Read every value below as a machine-learned estimate of what the stated method would give, not as a calculation or measurement. Some random noise has been added.

For interstitial S attached to a vacancy decorated with four P on adjacent substitutional sites in silicon (Si), the ML-HSE06 hybrid DFT neutral-interstitial binding energy is 1.1 eV.
For a defect pair of the Pd interstitial and Si-site Na in 4H-SiC, the ML-HSE06 hybrid DFT binding energy (positive if bound) for neutral pair from neutral constituents is about 5.1 eV.
Evaluating the binding energy (positive if they attract) (between neutral defects) for substitutional N complexed with substitutional Ag in diamond cubic Si (Fd-3m) with ML-HSE06 hybrid DFT gives 2.1 eV.
The predicted binding energy (positive if they attract) (between neutral defects) for ruthenium at an interstitial site neighboring a substitutional beryllium atom in α-germanium, using ML-HSE06 hybrid DFT, is 1.8 eV.
Note that the ML-r2SCAN meta-GGA bulk-to-interface segregation energy for the Bi-on-Si substitution at the Pd (fcc)/Si(110) interface (remark: an idealized interface) is -1.77 eV.
